About these data: all values are estimated by a machine-learned model of the named method and are neither calculated nor measured. Some random noise has been added.

In ML-estimated r2SCAN+rVV10, the relaxed interfacial work of separation associated with a layer of Na(110) on a substrate of B-terminated aluminium diboride-structured TiB2(0001) with 1/3 ML of H sandwiched between them (remark: this method has passed no lab check, and failed one on pairs that react) is about 2.3 J m⁻².
At the ML-estimated r2SCAN+rVV10 level, the work of separation after relaxation for C49-structured HfSi2(111) coated with Al(001), with H at 5.3 atoms per nm² at the boundary (remark: this method has passed no lab check, and failed one on pairs that react) is 1.39 J m⁻².
For the work of adhesion (energy per area to part the interface into relaxed surfaces, leaving the impurity where the energy is lower) of Bi(0001) bonded to TaN(10-10) (tungsten carbide type) with S at a coverage of 1.67 ML in between (remark: this method has passed no lab check, and failed one on pairs that react), ML-estimated r2SCAN+rVV10 yields 0.5 J m⁻².
In the case of the TiAl(101)/Hf-terminated orthorhombic perovskite-structured SrHfO3(101) interface with an amount of Zr equivalent to 0.90 ML (remark: this method failed a lab check: a work of adhesion's change between two substrates), the film-substrate work of separation (including relaxation, with the impurity remaining on the surface where it is more stable) from ML-estimated r2SCAN+rVV10 is 2.00 J m⁻².
The ML-estimated r2SCAN+rVV10 result for the separation energy per unit area (after relaxation, impurity kept on the side that minimizes the energy) of In(101) bonded to Mo-terminated CuAl2-structured Mo2B(001) with 0.80 ML of C in between (remark: this method has passed no lab check, and failed one on pairs that react) is 1.6 J m⁻².
According to ML-estimated r2SCAN meta-GGA, the relaxed work of separation for an overlayer of Pd(111) on spinel-structured MgAl2O4(001) with Cl at a coverage of 0.86 ML at the buried interface (remark: not checked against measurements) equals 0.1 J m⁻².
For Rh(111) deposited over 8.0e14 atoms/cm² of Cl on Ga2O3(010) (β-gallia type) (remark: this method failed a lab check: a work of adhesion's change between two substrates), the impurity-modified work of separation expected from ML-estimated r2SCAN+rVV10 is 0.34 J m⁻².
What does ML-estimated r2SCAN+rVV10 give for the work of adhesion (energy per area to part the interface into relaxed surfaces, leaving the impurity where the energy is lower) of Sn(100) in contact with Si3N4(0001) (β-silicon nitride type) across an interface containing C at an areal density of 5.3 nm^-2 (remark: this method failed its lab check)? 0.87 J m⁻².
For the Au(111)/HfO2(-111) (baddeleyite type) interface after the addition of a sheet density of 2.3e14 S atoms per cm² (remark: not checked against measurements), the interfacial work of separation (both surfaces relaxed, impurity retained by the one that binds it more strongly) expected from ML-estimated r2SCAN meta-GGA is about 0.2 J m⁻².
Note on In(101) on aluminium diboride-structured ScB2(10-11) with 10.7 atoms of Cl per square nanometre trapped beneath the film (remark: this method has passed no lab check, and failed one on pairs that react): relaxed work of separation (cost per unit area of detaching the film, with the impurity on the more favourable face) with ML-estimated r2SCAN+rVV10 is about 0.6 J m⁻².
Method: ML-estimated r2SCAN meta-GGA; property: work of separation; structure: an interface holding Cl impurities at 6.5e14 cm⁻² between Sb(0001) and Nb-terminated aluminium diboride-structured NbB2(0001) (remark: not checked against measurements); value: 0.1 J m⁻².
The value we adopt for the ML-estimated r2SCAN meta-GGA interfacial work of separation (both surfaces relaxed, impurity retained by the one that binds it more strongly) of a layer of Ag(111) on a substrate of Mo-terminated CuAl2-structured Mo2B(001) with N at an areal density of 9.8 nm^-2 sandwiched between them (remark: not checked against measurements) is 0.9 J m⁻².
With ML-estimated r2SCAN+rVV10, the work of separation after relaxation for the CoAl(110)/ZrO2(-111) (baddeleyite type) interface after the addition of 5.3 N atoms per square nanometre (remark: this method failed a lab check: a work of adhesion's change between two substrates) is 1.5 J m⁻².
